glassy Ga-O-N (N/(N+O) = 0.37) | ML-DFT-HSE06 (remark: a learned potential made the glass) | estimated E_gap (incl. tail states): 3.07 eV
Ba2SiTe2S2 (space group P21/m) | ML-r2SCAN+rVV10 (remark: without LO-TO splitting) | highest-frequency Γ mode without LO–TO splitting: 503 cm⁻¹